Surrogate-model predictions

* film of P6/mmm BaAg5 (10-10) on I4_1/amd ZrSiO4 (110): surrogate r2SCAN+rVV10 (remark: this method failed a lab check: work of separation) work of separation 0.86 J m-2
* film of Immm K2PtS2 (001) on P4/mmm K2PdCl4 (001): surrogate r2SCAN+rVV10 work of separation 0.8 J m-2
* film of P-3m1 PtS2 (0001) on Pn-3m SiC2N4 (111): surrogate r2SCAN+rVV10 work of separation 0.4 J m-2
* film of Pm-3n V3Si (110) on F-43m ScPtSb (110): surrogate r2SCAN+rVV10 (remark: this method failed a lab check: work of separation) work of separation 3.18 J m-2